Approximate values from a learned model for known or invented materials (not calculations)

ML-r2SCAN+rVV10 run on C8H8ClCuN2 (P-1, triclinic) finished: m_h* = 13.7 m_e
ML-r2SCAN run on amorphous In0.66Ge0.34O1.67 (remark: a learned potential made the glass) finished: static dielectric constant ε_0 = 13.5